Estimated by a model fitted to DFT

film of Ni(111) on corundum-type Ga₂O₃(11−20)
functional: ML-r²SCAN+rVV10
remark: this method failed a lab check: a work of adhesion's change between two substrates
work of interfacial separation per unit area: 1.59 J m-2

Ru₄Si₃(001)/Sr₂B₂O₅(100)
functional: ML-r²SCAN+rVV10
remark: this method failed a lab check: work of separation
interface separation energy: 0.92 J m-2

C2/m Nb6C5(110) on F-43m CdTe(110)
functional: ML-r²SCAN+rVV10
remark: this method failed a lab check: work of separation
interface separation energy: 1.52 J m-2

MgH₂(110)/ScPtSb(110)
functional: ML-r²SCAN+rVV10
interface separation energy: 1.23 J m-2

YIr₂(111)/BiOF(001)
functional: ML-r²SCAN+rVV10
remark: this method failed a lab check: work of separation
interface separation energy: 1.57 J m-2

P63/mmc PtSn(10-11) on Pmmn Cu3Al(100)
functional: ML-r²SCAN+rVV10
interface separation energy: 2.53 J m-2

Re(0001)/ZrTe(10-11)
functional: ML-r²SCAN+rVV10
interface separation energy: 3.09 J m-2

film of Hf(0001) on W₂C(101)
functional: ML-r²SCAN+rVV10
remark: this method has passed no lab check, and failed one on pairs that react
work of interfacial separation per unit area: 4.77 J m-2

Pt₂Ge₃(100)/Hf(10-10)
functional: ML-r²SCAN+rVV10
interface separation energy: 4.08 J m-2

C2/m CoGe(110) on Fm-3m Pt(100)
functional: ML-r²SCAN+rVV10
interface separation energy: 4.07 J m-2

BaAl₂O₄(0001)/Cs₂HgO₂(001)
functional: ML-r²SCAN+rVV10
interface separation energy: 1.12 J m-2

Nb₆C₅(11-1)/Cu₃Ge(100)
functional: ML-r²SCAN+rVV10
interface separation energy: 2.98 J m-2

P6/mmm LaZn5(10-10) on Fm-3m TaN(100)
functional: ML-r²SCAN+rVV10
interface separation energy: 1.7 J m-2

AgGaTe₂(110)/RbYS₂(10-14)
functional: ML-r²SCAN+rVV10
interface separation energy: 0.43 J m-2

CrB₄(101)/LaPt₂(100)
functional: ML-r²SCAN+rVV10
interface separation energy: 3.07 J m-2

CaMg₂Bi₂(0001)/cubic CdS(111)A
functional: ML-r²SCAN+rVV10
interface separation energy: 0.94 J m-2

Fm-3m ThN(111) on P42/mnm ZnF2(101)
functional: ML-r²SCAN+rVV10
remark: this method failed a lab check: work of separation
interface separation energy: 3.32 J m-2

Li(100)/Y₅Ge₃(10-10)
functional: ML-r²SCAN+rVV10
interface separation energy: 1.48 J m-2

KNdS₂(0001)/GaSb(111)B
functional: ML-r²SCAN+rVV10
interface separation energy: 0.53 J m-2

VTc(100)/AuI(001)
functional: ML-r²SCAN+rVV10
remark: this method failed a lab check: work of separation
interface separation energy: 1.47 J m-2

Ti(0001) on Sc-ended ScB2(0001) (aluminium diboride structure)
functional: ML-r²SCAN+rVV10
remark: this method has passed no lab check, and failed one on pairs that react
work of interfacial separation per unit area: 3.37 J m-2

Y(0001) on N-ended Ti3AlN(111) (antiperovskite structure)
functional: ML-r²SCAN+rVV10
remark: this method has passed no lab check, and failed one on pairs that react
work of interfacial separation per unit area: 3.11 J m-2

Pd₄S(110)/ZnGeAs₂(100)
functional: ML-r²SCAN+rVV10
remark: this method failed a lab check: work of separation
interface separation energy: 2.46 J m-2

TaB₂(0001)/Al(111)
functional: ML-r²SCAN+rVV10
interface separation energy: 4.2 J m-2